compound	method	predicted band gap Eg of the first layer [eV]
InₓAl₁₋ₓAs (x = 0.375)/AlP on a (001) GaAs substrate	ML-HSE06 with spin–orbit coupling	1.72
InₓGa₁₋ₓAs (x = 0.8125)/AlAs₁₋ₓSbₓ (x = 0.5) on a (001) GaAs substrate	ML-HSE06 with spin–orbit coupling	0.447
In0.5Al0.5As0.5625Sb0.4375/In0.5Al0.5As0.3125Sb0.6875 on InAs(110)	ML-HSE06 with spin–orbit coupling	1.00
Al₀.₅₆₂₅Ga₀.₄₃₇₅As₀.₃₁₂₅Sb₀.₆₈₇₅/InAs on a (110) AlAs substrate	ML-HSE06 with spin–orbit coupling	0.72